Learned estimates of DFT results for real and hypothetical materials (not first-principles results).

* SrNbO (Pmmn): ML-r2SCAN formation enthalpy -1.8 eV atom⁻¹
* fcc Rh (100) on trigonal AgScSe2 (10-12): ML-r2SCAN+rVV10 (remark: this method failed a lab check) ideal work of separation (W_sep) 2.4 J/m^2
* AgGaSiS4 (I-4), Zn substituting for Ga (Zn_{Ga}): ML-HSE06 (remark: further charges may be stable) (0/−) level relative to the valence band maximum 0.4 eV
* amorphous La77Si23 oxide: ML-r2SCAN with HSE06's shift (remark: a learned potential made the glass; this method failed a lab check) estimated Tauc optical gap 5.4 eV
* Li5CoO4 (P2/c), interstitial Cu (Cu_{i}): an ML model of the study of a defect (r2SCAN, against HSE06's band edges) (remark: further charges may be stable) E_f(defect) at E_F = (E_V + E_C)/2 for the most favorable chemical potentials 3.4 eV
* amorphous Y68Sb20La12 oxide: an ML model of a learned potential density ρ 5.0 g/cc
* 4H-SiC channel with an amorphous Si0.6Ge0.4O0.97N0.42 dielectric: ML-r2SCAN with hybrid band edges (remark: a learned potential made the glass; this method failed a lab check) conduction-band offset ΔE_c (barrier for electrons) 1.4 eV
* Ta2Nb3Mo (Cmmm): ML-r2SCAN bulk modulus 198 GPa
* B-Al-La-Zr-O glass (cation ratio B:Al:La:Zr = 38:38:17:7): ML-r2SCAN+rVV10 (remark: a learned potential made the glass) density ρ 3.7 g/cc
* Hf2C (P-3m1), (01-13) surface: ML-r2SCAN WF 3.6 eV
* ScAl3C3 (P63/mmc), (11-20) surface: ML-r2SCAN ionization potential 4.5 eV
* Mg2CdO3 (P-3m1), (10-12) surface: ML-r2SCAN ionization potential 5.2 eV